# Surrogate-model predictions for known or invented materials (not first-principles results)

| Formula | Functional | Remark | n-type barrier height [eV] |
|---|---|---|---|
| 1L SnO contacted by TaN(110) | ML-r²SCAN+rVV10 with HSE06 band edges | this method failed a lab check | 1.8 |